These calculated values have been blurred a little, so none is exact

With approximate HSE06, we obtain for an Y–H defect pair (Y_Hf–H_i) in monoclinic hafnium dioxide an association energy for Y_Hf′ + H_i^• → (Y_Hf-H_i)^× (positive means attraction) of 0.7 eV.
With approximate HSE06, we obtain for a N–H defect pair (N_O–H_i) in anatase titanium(IV) oxide (remark: N_O–H_i(+6) may not be converged) an association energy for N_O^••••• + H_i^• → (N_O-H_i)^•••••• (positive means attraction) of -0.6 eV.
With approximate HSE06, we obtain for an As–vacancy defect pair (AsGe–VGe) in rutile germanium oxide (P42/mnm, #136) (remark: the host may rearrange around As_Ge–v_Ge(0); As_Ge–v_Ge can rearrange into a lower defect) a (0/-2) transition level above the valence band of 1.68 eV.
Calculations on a Be–Ga defect pair (BeGa–GaSb) in cubic gallium(III) antimonide with approximate HSE06 yield a (-1/-3) transition level above the valence band of 1.24 eV.